crystal; method; predicted band gap of the second layer [eV]
junction between In0.25Ga0.75Sb and Al0.6875Ga0.3125As0.25Sb0.75 on GaSb(001); ML-HSE06 + SOC; 1.28
junction between In0.5Al0.5P and Zn0.375Cd0.25Mg0.375S0.125Se0.875 on InP(001); ML-HSE06 + SOC; 2.35
In0.125Al0.6875Ga0.1875As0.5625P0.4375/AlP0.875Sb0.125 on Ge(110); ML-HSE06 + SOC; 1.66
junction between MgS and AlP0.75Sb0.25 on ZnS0.75Te0.25(001); ML-HSE06 + SOC; 1.45
Al0.4375Ga0.5625Sb/In0.1875Al0.5Ga0.3125P0.1875Sb0.8125 on InP(001); ML-HSE06 + SOC; 1.07
junction between In0.8125Al0.1875Sb and Zn0.8125Cd0.1875Te on In0.9375Ga0.0625Sb(001); ML-HSE06 + SOC; 0.96
Si0.09375Ge0.90625/Si0.875Ge0.125 on Si0.5Ge0.5(110); ML-HSE06 + SOC; 0.98
junction between In0.75Al0.25P and In0.625Al0.125Ga0.25As on InP(110); ML-HSE06 + SOC; 0.75